Rough figures, taken from calculations and perturbed at random

approximate r2SCAN predicts that the +1 state of F_O with a neighbouring V_O in bixbyite In2O3 (remark: r2SCAN's barrier changed by -0.48 eV from the smaller supercell to the larger, so it may not be converged in the cell's size; The final single points moved r2SCAN's barrier by +0.17 eV, so it depends on the k-points, or on which electronic state a run finds; At the lowest form or the saddle a carrier is only weakly bound, and spreads over much of the supercell) has a migration enthalpy (in all three dimensions) of 1.7 eV.

approximate r2SCAN predicts that interstitial hydrogen diffusion in SiC in F-43m (3C, charge -1) (remark: The final single points moved r2SCAN's barrier by -0.21 eV, so it depends on the k-points, or on which electronic state a run finds; At the lowest form or the saddle a carrier is only weakly bound, and spreads over much of the supercell) has a migration barrier (in all three dimensions) of 1.69 eV.

approximate r2SCAN predicts that He(i) in Ta (bcc) has a long-range migration barrier (in all three dimensions) of 0.04 eV.

approximate HSE06 gives As at a site normally held by Si in the first coordination shell of Ge substituting for Si in silicon a binding energy in the neutral charge state of -0.12 eV.